Surrogate-model predictions

Calculations on orthorhombic LaGaO<sub>3</sub>(110) with a cubic Sc<sub>3</sub>InN(111) overlayer with surrogate r2SCAN+rVV10 (remark: this method failed a lab check: work of separation) yield a work of interfacial separation of 2.48 J m-2. Calculations on tetragonal Fe<sub>2</sub>B(101) with a cubic TmAu(100) overlayer with surrogate r2SCAN+rVV10 yield a work of interfacial separation of 3.38 J m-2. With surrogate r2SCAN+rVV10, we obtain for body-centered tetragonal In(101) with a cubic TiW(111) [bcc (111)] overlayer a work of interfacial separation of 2.87 J m-2. Calculations on hexagonal Nb<sub>3</sub>S<sub>4</sub>(10-10) with a rock-salt GdSb(100) overlayer with surrogate r2SCAN+rVV10 yield a work of interfacial separation of 1.51 J m-2.